All results below come from a machine-learned surrogate that estimates what the named method would give; none is a calculation or measurement. Some random noise has been added.

Property: segregation energy per dopant atom; system: B on the Si sublattice at the junction of PtGe and Si(001) (remark: an idealized interface); surrogate r²SCAN value: -0.6 eV.
Using surrogate r²SCAN, we find that the segregation energy per dopant atom for a single Mn interstitial sitting between the TaMoN (relaxed from COD 1525430) film and the Ge(001) surface (remark: an idealized interface) is -3.5 eV.
The energy of segregation (dopant at the optimal interface site minus dopant in the semiconductor) that surrogate r²SCAN assigns to As on a host lattice site placed at the YPt3 (relaxed from COD 1537937)-on-Ge(111) interface (remark: an idealized interface) is -1.25 eV.
Going by surrogate r²SCAN, the dopant segregation energy (positive if the dopant prefers the semiconductor interior to every interface site) for substitutional Be on the Si site at the interface of CoSi on Si(111) (remark: an idealized interface) should be -2.22 eV.
Note that the surrogate r²SCAN energy of segregation (dopant at the optimal interface site minus dopant in the semiconductor) for the Co_i defect at the buried interface of PtGe2 (CaCl2 type)-covered Ge(001) (remark: an idealized interface) is -1.9 eV.
Modelling a single Bi atom replacing Si at the buried interface of PtGe2-covered Si(110) (remark: an idealized interface) with surrogate r²SCAN, one finds that the bulk-to-interface segregation energy is -0.9 eV.
If you need the best-site segregation energy for one C atom in place of a host Si atom at the junction of Gd5Si3 and Si(111) (remark: an idealized interface), surrogate r²SCAN gives about -0.7 eV.
The entry for Sc at an interstitial site in the interfacial region of HfB2 (AlB2 type)/Si(001) (remark: an idealized interface) records the surrogate r²SCAN interfacial dopant segregation energy as about -0.6 eV.
What does surrogate r²SCAN give for the dopant segregation energy (positive if the dopant prefers the semiconductor interior to every interface site) of the Se-on-Ge substitution where RhTe2 meets Ge(110) (remark: an idealized interface)? -1.48 eV.
Entry for a single Li interstitial at an interface site in the TiAl2/Si(001) stack (remark: an idealized interface): surrogate r²SCAN interface segregation energy (lowest-energy interface site minus semiconductor bulk site) = -0.5 eV.
Property: segregation energy (negative when the best interface site is more stable than a site inside the semiconductor); system: Al on a host lattice site at the buried interface of amorphous Al2Mg2O5-covered Si(001) (remark: an idealized interface; a learned potential made the glass); surrogate r²SCAN value: -1.6 eV.
Surrogate r²SCAN | a single B atom replacing Si in the interfacial region of Mo3Ga/Si(110) (remark: an idealized interface) | segregation energy (minimum dopant energy over interface sites minus its energy within the semiconductor) | -1.4 eV
